glassy Au75B21Cr4; ML-r2SCAN meta-GGA (remark: a learned potential made the glass); formation energy E_f 0.02 eV/atom
amorphous Si81Ba19 oxynitride with 71% N; ML-r2SCAN+rVV10 (remark: a learned potential made the glass); formation energy E_f -1.67 eV/atom
glassy Fe79B18Ti3; ML-r2SCAN meta-GGA (remark: a learned potential made the glass); formation energy E_f 0.03 eV/atom
Si46W36B18 glass; ML-r2SCAN meta-GGA (remark: a learned potential made the glass); formation energy E_f 0.15 eV/atom
amorphous Ge23Si18Te46Se13; ML-r2SCAN+rVV10 (remark: a learned potential made the glass); formation energy E_f -0.02 eV/atom
amorphous Si68La29Ni3 oxynitride with 19% N; ML-r2SCAN+rVV10 (remark: a learned potential made the glass); formation energy E_f -2.82 eV/atom
glassy Fe73C10Zr9B8; ML-r2SCAN meta-GGA (remark: a learned potential made the glass); formation energy E_f 0.09 eV/atom
Sc2O3-MgO glass (molar ratio 62.6:37.4); ML-r2SCAN+rVV10 (remark: a learned potential made the glass); formation energy E_f -3.59 eV/atom
amorphous Ni38Zr31Sc31; ML-r2SCAN meta-GGA (remark: a learned potential made the glass); formation energy E_f -0.26 eV/atom
amorphous Si52Mg31Sr17 oxynitride with 18% N; ML-r2SCAN+rVV10 (remark: a learned potential made the glass); formation energy E_f -2.71 eV/atom
amorphous Ni85Nb6Co9; ML-r2SCAN meta-GGA (remark: a learned potential made the glass); formation energy E_f 0.08 eV/atom
amorphous Al80Ba12La8 oxide; ML-r2SCAN+rVV10 (remark: a learned potential made the glass); formation energy E_f -3.30 eV/atom
N80B15Co5 glass; ML-r2SCAN meta-GGA (remark: a learned potential made the glass); formation energy E_f -0.38 eV/atom
amorphous As79Mg21 oxide; ML-r2SCAN+rVV10 (remark: a learned potential made the glass); formation energy E_f -1.77 eV/atom
La2O3-ZrO2-SnO2 glass (molar ratio 63.9:29.5:6.6); ML-r2SCAN+rVV10 (remark: a learned potential made the glass); formation energy E_f -3.63 eV/atom
ZrO2-Y2O3 glass (molar ratio 94.7:5.3); ML-r2SCAN+rVV10 (remark: a learned potential made the glass); formation energy E_f -3.69 eV/atom